Surrogate-model predictions

baddeleyite-type HfO2, complex of I in place of one O atom and La replacing a Hf atom by surrogate HSE06 → complex binding energy for total charge -2 0.56 eV
4H-SiC, Cl_i interstitial paired with a Mn interstitial by surrogate HSE06 → binding energy (positive if they attract) (Fermi level at the valence band's top) -0.38 eV